| Crystal | Space group | Theory | ρλ product along the least favorable axis [×10⁻¹⁶ Ω m²] |
|---|---|---|---|
| MoTi5Au2 | #139 | ML-r2SCAN meta-GGA | 21.8 |
| Tl3Ta2PuSe6 | #12 | ML-r2SCAN+rVV10 | 140 |
| ordered NpTe0.25Se0.75P | #71 | ML-r2SCAN+rVV10 | 297 |
| PrPt2Si2 | #129 | ML-r2SCAN meta-GGA | 35.2 |
| Sc5Au6Ga | #71 | ML-r2SCAN meta-GGA | 21.2 |
| Bi2CuIn | #123 | ML-r2SCAN meta-GGA | 12.1 |
| ScBe15Rh2 | #65 | ML-r2SCAN meta-GGA | 24.8 |
| La2Cr2Si2N | #12 | ML-r2SCAN meta-GGA | 117 |
| Sr2CaNiPt8 | #166 | ML-r2SCAN meta-GGA | 39.0 |
| BaMg6Ga12Ni3Au2 | #187 | ML-r2SCAN meta-GGA | 30.1 |
| ZnIr3Au2 | P6/mmm | ML-r2SCAN meta-GGA | 15.1 |
| Ca3YN2 | Pmmn | ML-r2SCAN+rVV10 | 230 |